{"compound": "1L-α-In2Se3 (octahedral In down) on a TiN (100) electrode", "method": "ML-r2SCAN+rVV10 with HSE06 band edges", "remark": "this method failed a lab check", "Schottky barrier to the conduction band [eV]": -0.55}
{"compound": "hexagonal Ti", "space_group": "P63/mmc, No. 194", "system": "dilute Ta impurity", "method": "ML-DFT (r2SCAN)", "solution energy E_sol (elemental solute reference) [eV]": 0.33}
{"compound": "trigonal La2Ni4GaSi", "space_group": "P-3m1, No. 164", "system": "(01-12) surface", "method": "ML-DFT (r2SCAN)", "surface energy [J/m²]": 1.33}
{"compound": "orthorhombic CdSiN2", "space_group": "Pna21, No. 33", "system": "carriers: electrons", "method": "ML-HSE06 with spin-orbit coupling where it matters", "electron effective mass [m_0]": 0.32}
{"compound": "hexagonal Ru", "space_group": "P63/mmc, No. 194", "system": "dilute Sn impurity", "method": "ML-DFT (r2SCAN)", "solution energy E_sol (elemental solute reference) [eV]": 0.83}
{"compound": "ScWN3", "space_group": "R3c", "system": "O on N's site", "method": "ML-r2SCAN with HSE06 band edges", "remark": "further charges may be stable", "ε(+/0) − Ev [eV]": 2.45}
{"compound": "skinnerite (Cu3SbS3)", "system": "neutral S vacancy defect (Vac_S), S-rich", "method": "ML-r2SCAN+rVV10", "E_form [eV]": 1.96}
{"compound": "orthorhombic CsYCdS3", "space_group": "Cmcm, No. 63", "method": "ML-r2SCAN+rVV10", "predicted energy gap [eV]": 3.13}
{"compound": "CdTe0.6875Se0.3125/In0.125Al0.6875Ga0.1875As0.3125P0.6875 interface, strained to GaSb (001)", "method": "ML-HSE06 + SOC", "remark": "this method failed a lab check", "CBO (In0.125Al0.6875Ga0.1875As0.3125P0.6875 relative to CdSe0.3125Te0.6875) [eV]": 0.05}
{"compound": "tetragonal TiAl3 (001)/cubic InSb (110) interface", "method": "ML-r2SCAN+rVV10 with HSE06 band edges", "remark": "this method failed a lab check", "Schottky barrier to the conduction band [eV]": -0.23}
{"compound": "orthorhombic Pt3Ga4Zr5", "space_group": "C222, No. 21", "method": "ML-DFT (r2SCAN)", "modulus of rigidity [GPa]": 69}
{"compound": "Sb(0001) on HfSiO4(100) (zircon structure)", "method": "ML-r2SCAN+rVV10 with HSE06 band edges", "Schottky barrier to the conduction band [eV]": 2.67}
{"compound": "monoclinic Sc6As3Se2S", "space_group": "C2/m, No. 12", "system": "neutral As vacancy defect (Vac_As), As-rich", "method": "ML-DFT (r2SCAN)", "E_form [eV]": 3.92}
{"compound": "Ba2RaAc6Ta6O27", "space_group": "P3", "method": "ML-DFT (r2SCAN)", "predicted energy gap [eV]": 4.22}
{"compound": "Sn2Ge2Sb5", "space_group": "R-3m", "system": "neutral Ge vacancy, Ge-rich", "method": "ML-DFT (r2SCAN)", "E_form [eV]": 0.72}
{"compound": "monoclinic Sr3CdTa2O9", "space_group": "P21/c, No. 14", "method": "ML-r2SCANh", "total (electronic + ionic) dielectric constant": 28.7}
{"compound": "Pm-3m ScPt(111) on P63/mmc AgAlO2(10-10)", "method": "ML-r2SCAN+rVV10", "remark": "this method failed a lab check", "work of separation per unit area [J/m²]": 2.22}
{"compound": "trigonal CsSb(PO4)2", "space_group": "P-3, No. 147", "system": "Sn substituting for Sb (Sn_Sb)", "method": "ML-hybrid DFT (HSE06)", "remark": "further charges may be stable", "ε(0/-) − Ev [eV]": 1.01}
{"compound": "KNbO3/PbTiO3 interface, strained to KTaO3 (001)", "method": "an ML model of a dielectric-dependent hybrid + SOC", "remark": "this method failed a lab check", "VBO (KNbO3 relative to PbTiO3) [eV]": -0.99}
{"compound": "In0.375Ga0.625As0.3125P0.6875/Al0.0625Ga0.9375As on Al0.25Ga0.75As(001)", "method": "ML-HSE06 + SOC", "remark": "this method failed a lab check", "CBO (Al0.0625Ga0.9375As relative to In0.375Ga0.625As0.3125P0.6875) [eV]": -0.02}
{"compound": "GaAlP2", "space_group": "P-4m2", "system": "Si on Ga's site", "method": "ML-r2SCAN with HSE06 band edges", "remark": "further charges may be stable", "ε(+/0) − Ev [eV]": 2.20}
{"compound": "hexagonal Au3Ta7O19", "space_group": "P63/m, No. 176", "method": "ML-DFT (r2SCAN)", "electronic contribution to the dielectric constant from r2SCAN": 6.33}
{"compound": "Zr4Nb12Sn2C3", "space_group": "P4/mmm", "system": "(113) surface", "method": "an ML model of the study of adsorption in HSE06+D4 (starting from r2SCAN's structures)", "ΔE_N* (HSE06+D4) [eV]": -3.31}
{"compound": "MgCd4Te5", "space_group": "C222", "system": "(100) surface, from the bulk band edges", "method": "ML-r2SCAN+rVV10", "valence band maximum below the vacuum level [eV]": 5.67}
{"compound": "AgFe(SO4)2", "space_group": "C2/m", "method": "ML-r2SCAN+U and HSE06", "total (electronic + ionic) dielectric constant": 9.9}
{"compound": "triclinic Ba2Re2AsP3O16", "space_group": "P-1, No. 2", "method": "ML-r2SCAN+U and HSE06", "high-frequency relative permittivity": 3.23}
{"compound": "hexagonal PbSe", "space_group": "P63mc, No. 186", "system": "(0001) surface", "method": "ML-r2SCAN+rVV10", "valence band maximum below the vacuum level [eV]": 4.28}
{"compound": "Cr2Fe2Sb3S3", "space_group": "P-1", "method": "an ML model of an optimally tuned hybrid with spin-orbit coupling", "predicted energy gap [eV]": 0.59}
{"compound": "V2Pd3PtSi4", "space_group": "P-4m2", "method": "ML-DFT (r2SCAN)", "bulk modulus B [GPa]": 166}
{"compound": "Pa6GaSi", "space_group": "Fm-3m", "method": "ML-DFT (r2SCAN)", "bulk modulus B [GPa]": 107}
{"compound": "monoclinic Ba2GeTe4", "space_group": "P21/m, No. 11", "system": "neutral Te vacancy defect (Vac_Te), Te-rich", "method": "ML-r2SCAN+rVV10", "E_form [eV]": 1.06}
{"compound": "Pt", "space_group": "Fm-3m", "system": "dilute Ti solute", "method": "ML-DFT (r2SCAN)", "solution energy E_sol (elemental solute reference) [eV]": -4.15}